Machine-learning estimates, not calculations

## monoclinic HfO2, nearest-neighbour configuration of one Nb atom in place of a host Hf atom and the Ti_Hf substitutional defect
surrogate HSE06 results
complex binding energy for total charge 0: 0.34 eV

## 4H-SiC, complex of Ge on the C site and a Ta_Si substitution
ML-predicted HSE06 results
binding energy (positive if they attract) (Ge_C(0) + Ta_Si(+1) → Ge_C–Ta_Si(+1)): 0.33 eV